crystal; space group; case; theory; remark; result
ordered In₀.₅Al₀.₅BO₃; R3̄, rhombohedral; T/K = 300; ML-r²SCAN; -; lattice thermal conductivity κ_l in the absence of isotopic disorder 19.2 W/(m K)
non-crystalline phosphorus-tellurium-selenium (50 at.% P, 36 at.% Te and 14 at.% Se); -; -; ML-r2SCAN+rVV10; a learned potential made the glass; density ρ 4.33 g/cm3
Tm₃Mn₆Nb₆Au₂; P2/m, monoclinic; -; ML-r²SCAN; 4f levels left out; estimated VBM–CBM gap 0.00 eV
non-crystalline Ge₁₇.₃Al₁₆.₆Ti₂.₂O₆₃.₉; -; -; ML-r²SCAN; a learned potential made the glass; formation energy E_f -2.61 eV atom⁻¹
BaB₂Se₆; Cmce, orthorhombic; F incorporated on the Se sublattice; ML-DD-RSH-CAM; further charges may be stable; (+/0) charge transition level above the VBM 1.17 eV
(302̄)-oriented ordered Mg₀.₄Zn₀.₆Se surface; C2, monoclinic; -; ML-r²SCAN; -; γ_surf 0.46 J/m^2
Au₃Sn₅P₆; I4̄3m, cubic; native P interstitial, growth conditions most conducive to defect formation; ML-r2SCAN+rVV10 with HSE06 band edges; further charges may be stable; defect formation energy at mid-gap 1.96 eV
Mg3Ca7; P-4m2; (111) surface; ML-RPBE; -; RPBE ΔE_ads(*O) -2.79 eV